Surrogate-model predictions

When a complex of O substituting for In and a V_In vacancy in InGaZnO4 in P2/m (an ordered alloy) is calculated with ML-HSE06 (remark: shallow levels aren't counted), the transition level for +2/+1 relative to the VBM is 0.65 eV. When the 1NN complex of C at a site normally held by Ga with a single Ni atom replacing Ga in wurtzite GaN in P63mc is calculated with ML-HSE06 (remark: shallow levels aren't counted), the transition level above valence band (+1/0) is 0.87 eV.